Under ambient conditions, BaAg2GeTe4 has an ML-estimated electron affinity of 4.37 eV.